AuGeAs (#5), substitutional Mo on the As site by ML-r²SCAN with HSE06 band edges (remark: further charges may be stable) → ε(0/+) − Ev 0.16 eV
Ca2SnS4 (Pnma), S on Sn's site by ML-HSE06 hybrid DFT (remark: further charges may be stable) → ε(0/+) − Ev 1.24 eV
ordered Ba₀.₅Ca₀.₅Si₂ (#62), H in an interstitial position by ML-HSE06 hybrid DFT (remark: further charges may be stable) → ε(0/+) − Ev 1.00 eV
TmMoO₄F (#12), substitutional N on the O site by ML-DD-RSH-CAM (remark: further charges may be stable; 4f levels left out) → ε(0/+) − Ev 3.18 eV
GaTiTaO6 (C2), O vacancy by ML-DD-RSH-CAM (remark: further charges may be stable) → ε(0/+) − Ev 4.66 eV
Mg₂ZnTe₂S (#36), substitutional Li on the Mg site by ML-r²SCAN with HSE06 band edges (remark: further charges may be stable) → ε(0/+) − Ev 0.26 eV
Y₁₆Bi₁₅RuO₄₈ (#1), Y vacancy defect by ML-HSE06 hybrid DFT (remark: further charges may be stable) → ε(0/+) − Ev 0.48 eV
BaMg3TiN4 (Cm), C on N's site by ML-DD-RSH-CAM (remark: further charges may be stable) → ε(0/+) − Ev 0.79 eV
γ-Ba₄Ta₂O₉ (#176), substitutional N on the O site by ML-DD-RSH-CAM (remark: further charges may be stable) → ε(0/+) − Ev 2.87 eV
YBS₃O₁₂ (#15), substitutional Cl on the O site by ML-r²SCAN with HSE06 band edges (remark: further charges may be stable) → ε(0/+) − Ev 3.50 eV
BeCd₇Te₈ (#216), substitutional Cu on the Be site by ML-r²SCAN+rVV10 with HSE06 band edges (remark: further charges may be stable) → ε(0/+) − Ev 0.01 eV
Y₃AlO₆ (#36), Y self-interstitial by ML-HSE06 hybrid DFT (remark: further charges may be stable) → ε(0/+) − Ev 5.33 eV
B3 CaTe, substitutional Pm on the Ca site by ML-HSE06 hybrid DFT (remark: further charges may be stable; 4f levels left out) → ε(0/+) − Ev 3.02 eV
IrSiS (#14), substitutional Cl on the S site by ML-r²SCAN with HSE06 band edges (remark: further charges may be stable) → ε(0/+) − Ev 1.53 eV
Ca2MgO3 (P-3m1), N on O's site by ML-HSE06 hybrid DFT (remark: further charges may be stable) → ε(0/+) − Ev 1.20 eV
SrMoO₄ (#88), substitutional N on the O site by ML-HSE06 hybrid DFT (remark: further charges may be stable) → ε(0/+) − Ev 2.03 eV